Ir3Mg on an amorphous Al2O3 substrate by ML-r2SCAN (remark: a learned potential made the glass) => ideal work of separation with unrelaxed surfaces 2.07 J/m²
largely disordered AgTi on an amorphous ZrO2 substrate by ML-r2SCAN (remark: a learned potential made the glass) => ideal work of separation with unrelaxed surfaces 3.23 J/m²
crystalline Ta3ZrN4 on amorphous ZrO2 with 4.5 O/nm² between them by ML-r2SCAN (remark: a learned potential made the glass) => ideal work of separation with unrelaxed surfaces 5.02 J/m²
AlBa on an amorphous Al2O3 substrate by ML-r2SCAN (remark: a learned potential made the glass) => ideal work of separation with unrelaxed surfaces 1.74 J/m²
In3Cr on an amorphous SiO2 substrate by ML-r2SCAN (remark: a learned potential made the glass) => ideal work of separation with unrelaxed surfaces 0.05 J/m²
Pt3V on an amorphous HfSiO4 substrate by ML-r2SCAN (remark: a learned potential made the glass) => ideal work of separation with unrelaxed surfaces 1.07 J/m²
IrY on an amorphous HfSiO4 substrate by ML-r2SCAN (remark: a learned potential made the glass) => ideal work of separation with unrelaxed surfaces 2.10 J/m²
crystalline Hf3Bi on an amorphous HfO2 substrate, with 2 O/nm² at the interface by ML-r2SCAN (remark: a learned potential made the glass) => ideal work of separation with unrelaxed surfaces 3.42 J/m²
LuTa on an amorphous ZrO2 substrate by ML-r2SCAN (remark: a learned potential made the glass) => ideal work of separation with unrelaxed surfaces 4.28 J/m²
CaTa on an amorphous ZrO2 substrate, with 4.5 O/nm² at the interface by ML-r2SCAN (remark: a learned potential made the glass) => ideal work of separation with unrelaxed surfaces 3.47 J/m²
crystalline Ta3HfC4 on an amorphous ZrO2 substrate by ML-r2SCAN (remark: a learned potential made the glass) => ideal work of separation with unrelaxed surfaces 2.16 J/m²
Re3Ag on an amorphous Al2O3 substrate by ML-r2SCAN (remark: a learned potential made the glass) => ideal work of separation with unrelaxed surfaces 0.97 J/m²